# Approximate values from a learned model for real and hypothetical materials (not simulated directly)

ML-r2SCAN+rVV10, quasi-harmonic to first order run on VGeRu (I4/mcm) finished: mean linear thermal expansion coefficient at 300 K from r2SCAN = 9.0 ppm/K
ML-r²SCAN run on Zr2Cr16FeIrPt2 (P4mm) finished: heat of formation = -0.05 eV/atom
ML-r2SCAN+rVV10 run on Ca10Pr7UBr8N6 (Fm-3m), neutral bromine vacancy (VBr), under bromine-rich conditions finished: formation energy = 3.88 eV
ML-r²SCAN run on La2O3-Ta2O5-Al2O3-ZrO2 glass (molar ratio 47.1:40.4:4.8:7.7) (remark: a learned potential made the glass) finished: low-frequency dielectric constant = 21.0
ML-r²SCAN run on SrLa2NiTe5 (Pnma) finished: static k value = 23.6
ML-r2SCAN+rVV10 run on Ba6In4Sb3As4P (P21/m) (remark: without LO-TO splitting) finished: maximum zone-center phonon frequency (no LO-TO splitting) = 267 cm^-1
ML-r²SCAN run on Na4Zn2SnGe (Amm2) finished: heat of formation = -0.21 eV/atom
ML-r²SCAN run on B2 YAl, paired Al-on-Y and Y-on-Al antisites, charge: 0 finished: site-exchange energy for two neighboring atoms = 2.36 eV
ML-r²SCAN run on Ca4Rh3 (I-43d), (111) slab finished: work function Φ = 2.69 eV
ML-HSE06 + spin-orbit coupling run on ZnS1−xTex (x = 0.625)/HgxZn1−xS (x = 0.1875) heterojunction, pseudomorphic on InP(001) (remark: this method failed a lab check) finished: electron barrier from ZnS0.375Te0.625 into Hg0.1875Zn0.8125S = -0.64 eV
ML-r²SCAN run on Ag3Pt4Sc (I4/mmm) finished: heat of formation = -0.46 eV/atom
ML-r2SCAN+rVV10 run on SnTe2 (C2/m), neutral tin vacancy (VSn), under tin-rich conditions finished: formation energy = 1.30 eV
ML-HSE06 + spin-orbit coupling run on InxGa1−xP (x = 0.4375)/Ge heterojunction, pseudomorphic on InP(001) (remark: this method failed a lab check) finished: hole barrier from In0.4375Ga0.5625P into Ge = -0.85 eV
ML-HSE run on SrBeBiH (P63mc) finished: estimated band gap = 1.56 eV
ML-HSE06 + spin-orbit coupling run on Al0.875Ga0.125As0.75Sb0.25/GaP1−xSbx (x = 0.4375) heterojunction, pseudomorphic on InAs(110) (remark: this method failed a lab check) finished: electron barrier from Al0.875Ga0.125As0.75Sb0.25 into GaP0.5625Sb0.4375 = -0.44 eV
ML-HSE run on Li6Cu2ZnGe3 (Imm2) finished: estimated band gap = 0.00 eV